Calculated results with some random noise added

Calculations on vanadium at the silicon position adjacent to magnesium at the silicon position in 4H-CSi with approximate HSE06 yield an E_bind (positive if bound) for (Mg_Si-vanadium_Si)^{-} formed from Mg_Si^{-} + vanadium_Si^{0} of 0.98 eV.

With approximate HSE06, we obtain for a magnesium–iron defect pair (Mg_Ga–Fe_Ga) in monoclinic Ga2O3 an E_bind (positive if bound) for (Fe_Ga-Mg_Ga)^{0} formed from Fe_Ga^{0} + Mg_Ga^{0} of 0.62 eV.

With approximate HSE06, we obtain for a hydrogen–fluorine defect pair (H_i–F_i) in monoclinic HfO2 (P21/c, no. 14) (remark: F_i–H_i can rearrange into a lower defect; F_i(+1) can rearrange into a lower defect; F_i can rearrange into a lower defect) an E_bind (positive if bound) for Fermi level at the host's own trapped hole's level of -0.07 eV.

With approximate HSE06, we obtain for a zinc–beryllium defect pair (Zn_Al–Be_Al) in wurtzite AlN (P63mc, no. 186) an E_bind (positive if bound) for p-type limit, EF = Ev of 0.28 eV.